README: all listed values are machine-learned estimates of what the stated method would give and should not be cited as calculations or measurements. Some random noise has been added.

For a system consisting of a single Ag interstitial at the interface that SiGe (100) forms with PdIn (remark: an idealized interface), the estimated r2SCAN meta-GGA bulk-to-interface transfer energy (dopant energy at the best interface site minus that in the semiconductor) is -1.99 eV.
In the case of the Ti_i defect where RhSi (FeSi type) meets Si (110) (remark: an idealized interface), the interfacial segregation energy (energy at the preferred interface site, taking the semiconductor interior as zero) from estimated r2SCAN meta-GGA is -2.0 eV.
Checked the estimated r2SCAN meta-GGA solute segregation energy (energy with the dopant at its preferred interface site less that with it in the semiconductor) for substitutional Bi on the Ge site at the plane of contact between Lu3Si5 (AlB2 type with ordered vacancies) and Ge (100) (remark: an idealized interface) and got -1.5 eV.
Modelling interstitial Cl at the TiB2/Si (111) interface (remark: an idealized interface) with estimated r2SCAN meta-GGA, one finds that the dopant segregation energy (positive if the dopant prefers the semiconductor interior to every interface site) is -1.6 eV.
With estimated r2SCAN meta-GGA, the best-site segregation energy (interface minus semiconductor interior) for an interstitial W atom at the interface of Ta2B on Si (100) (remark: an idealized interface) is -2.6 eV.
The estimated r2SCAN meta-GGA segregation energy (final minus initial energy as the dopant leaves the semiconductor interior for the best interface site) for the Ag interstitial where Eu meets SiGe (100) (remark: an idealized interface) is -3.47 eV.
With exchange and correlation described by estimated r2SCAN meta-GGA, the interfacial segregation energy for the Cr3Ga/Si (111) interface with the Na_i defect (remark: an idealized interface) is -0.3 eV.
The estimated r2SCAN meta-GGA functional places the segregation energy (best interface site versus semiconductor bulk, negative values favour pile-up) for an interface between Ti2Cu3 and Si (110) containing In on a host lattice site (remark: an idealized interface) at -1.4 eV.
Estimated r2SCAN meta-GGA | an interstitial Pd atom where Re meets Si (111) (remark: an idealized interface) | segregation energy (energy change on moving the dopant from inside the semiconductor to its most stable interface site) | about -1.47 eV
Estimated r2SCAN meta-GGA energy of segregation (dopant at the optimal interface site minus dopant in the semiconductor) for a-CaO on Si (100) with an interstitial B atom at the interface (remark: an idealized interface; a learned potential made the glass): -2.13 eV.
For B substituting for Si at the buried interface of GdSi-covered Si (110) (remark: an idealized interface), estimated r2SCAN meta-GGA gives the segregation energy (final minus initial energy as the dopant leaves the semiconductor interior for the best interface site) as -1.5 eV.
For the Bi_Si substitutional defect at the junction of VGe2 (CrSi2 type) and Si (110) (remark: an idealized interface), the best-site segregation energy (interface minus semiconductor interior) at the estimated r2SCAN meta-GGA level of theory is -1.18 eV.
